Within ML-r2SCAN, Ba<sub>2</sub>MgSc<sub>6</sub>Se<sub>12</sub> (No. 40) is found to have an effective mass of electrons of 0.77 mₑ. Sc<sub>5</sub>In<sub>2</sub>C<sub>3</sub> (No. 166) was studied in ML-PBEsol, where its electron-phonon resistivity at 300 K equals 21.4 μΩ·cm. Rb2KAlO3 (C2/m) was studied in ML-r2SCAN, where its optical dielectric constant equals 2.70. a crystalline Ti<sub>3</sub>ZrMn<sub>4</sub> gate electrode on ZrO<sub>2</sub>, with 7 O/nm² at the interface was studied in ML-r2SCAN (remark: a learned potential made the glass; this method failed a lab check), where its effective metal work function equals 3.77 eV. double perovskite Ba<sub>2</sub>ErRuO<sub>6</sub> was studied in ML-HSE06 (remark: 4f levels left out), where its predicted electronic band gap equals 2.15 eV. As<sub>2</sub>Pd<sub>11</sub>Rh<sub>11</sub> (No. 164) was studied in ML-r2SCAN, where its predicted electronic band gap equals 0.00 eV. Ba<sub>2</sub>YZrO<sub>6</sub> (No. 12) was studied in ML-r2SCAN, where its heat of formation equals -3.28 eV per atom. Within ML-PBEsol, WNiC (Pnma) is found to have a modulus of rigidity of 143 GPa. amorphous 73.4WO<sub>3</sub>-18.3Ta<sub>2</sub>O<sub>5</sub>-8.3GeO<sub>2</sub> (mol%) was studied in ML-r²SCAN+rVV10 (remark: a learned potential made the glass), where its density equals 5.76 g cm⁻³. The interchange of one N atom and one As atom in AsN<sub>9</sub> (No. 14) (charge: 0) was studied in ML-r2SCAN, where its site-exchange energy for two neighboring atoms equals 2.13 eV. the AlSb<sub>0.625</sub>As<sub>0.375</sub>/In<sub>0.4375</sub>Ga<sub>0.5625</sub>As<sub>0.75</sub>Sb<sub>0.25</sub> heterojunction on a (001) In<sub>0.875</sub>Al<sub>0.125</sub>As substrate was studied in ML-HSE06 with spin–orbit coupling (remark: this method failed a lab check), where its CBM of In<sub>0.4375</sub>Ga<sub>0.5625</sub>As<sub>0.75</sub>Sb<sub>0.25</sub> relative to AlAs<sub>0.375</sub>Sb<sub>0.625</sub> equals -0.92 eV. Within ML-r²SCAN+rVV10, P63/mmc Ti3Al(10-10) on P63/mmc Tm(10-10) (remark: this method failed a lab check) is found to have a work of interfacial separation of 3.01 J/m^2. Within ML-r2SCAN, Nb8Ge2Mo (C2/m) is found to have a plasma frequency ω<sub>p</sub> of 3.09 eV. Within ML-HSE06, Mg2TiCr3BS9 (R-3m) is found to have an optical dielectric constant of 6.92. amorphous 21.7In<sub>2</sub>O<sub>3</sub>-42MgO-30.6ZnO-5.7Ga<sub>2</sub>O<sub>3</sub> (mol%) was studied in ML-r2SCAN (remark: a learned potential made the glass), where its DC dielectric constant equals 13.0. Si4H8B8N2 (C2/c) was studied in ML-r²SCAN+rVV10, where its hole effective mass m<sub>h</sub>* equals 2.42 mₑ. Within ML-r²SCAN with HSE06 band edges, F at the O position in PrBO<sub>3</sub> (praseodymium borate) (No. 167) (at the defect's most favorable μ limit) (remark: further charges may be stable) is found to have a formation energy for E<sub>F</sub> in the middle of the band gap of 0.54 eV. K<sub>2</sub>Mn<sub>3</sub>Tl<sub>4</sub>F<sub>18</sub> (No. 12) was studied in ML-r²SCAN+U, where its modulus of rigidity equals 15.9 GPa. Within ML-r²SCAN+rVV10 with HSE06 band edges, the body-centered cubic K (100)/trirutile ZnSb<sub>2</sub>O<sub>6</sub> (100) contact (remark: this method failed a lab check) is found to have an E<sub>c</sub> − E<sub>F</sub> at the interface of -0.46 eV. Within ML-r²SCAN+U, Mn<sub>3</sub>SnMo<sub>2</sub>O<sub>14</sub> (No. 12) is found to have a predicted electronic band gap of 1.98 eV. the Ca<sub>2</sub>Al<sub>3</sub>Ge(20-1) surface (No. 8) was studied in ML-r2SCAN, where its surface energy γ equals 0.72 J/m^2. Within ML-r2SCAN, the HfV<sub>2</sub>(110) surface (No. 227) is found to have an electron work function of 3.75 eV. Within ML-r2SCAN, BaSi<sub>6</sub>SN<sub>8</sub> (No. 44) is found to have a high-frequency dielectric constant ε<sub>∞</sub> (r2SCAN) of 4.24. Cd<sub>3</sub>Be<sub>2</sub>O<sub>5</sub> (No. 63) was studied in ML-HSE06, where its optical dielectric constant equals 3.99.